Estimates, from a fitted model

# ML-estimated thermal conductivity λ [W/(m K)]; ML-estimated melting temperature [kelvin]; ML-estimated bulk modulus [gigapascals]; ML-estimated Debye temperature [kelvin]
Ba0.6Sr0.4CuO2: 2.8 1604 92 370
Rb4PdCl6: 0.73 745 15.7 162
chalcopyrite MgSiSb2: 10 951 51 246
SnSe3: 1.5 851 27.1 182
HfAgSn: 13 1582 102 253
RbI2PbBr: 0.26 714 14.3 111
SiAg3As7: 0.9 937 61 235
CoTl3Br5: 0.41 619 17.3 112
NdCu0.25Zn0.75Mo2O8: 1.9 1426 79 341
Li3CdBr5: 0.8 753 21.5 185
SiAg2HgTe4 (#82): 0.55 924 40.4 150
Sr4GdAl3O10: 1.6 2051 110 451
LiSbS: 3.0 861 33.4 252
Ca3Ir2O7: 4.8 1797 156 388
CrIn2F9: 2.7 1220 40.6 323
Cd0.7Ca0.3F2: 2.4 1363 89 352
Cs2Rb4HfPt2I18: 0.35 760 11.6 101
Cu0.55Ag0.4Al0.3In0.7Te2: 1.2 1049 42.3 186
CdSi2Ag4S7: 0.32 1128 55 222
CrFe2S4: 2.6 1319 69 367
LaRhS3 (#62): 2.4 1605 98 330
Cd0.7896Zn0.0504Be0.04Mg0.12Se (#216): 2.1 1357 54 194
InSi0.02Ge0.98BiO5: 2.1 1412 96 349
Ta2TlRhO8: 2.6 1651 188 371
DyHfPO5: 2.6 1907 134 402
Na9Y3S6O26Br2: 1.5 1214 50 382
KSbTe2: 0.80 913 24.1 163
Tb2ZnH4S6: 1.2 1009 49.5 298
CsIn0.5Sc0.5O2: 1.7 1654 68 283
As3Ni: 16 1014 109 328
Bi2S: 0.9 831 45.6 156
TbTmO3: 2.5 2478 157 402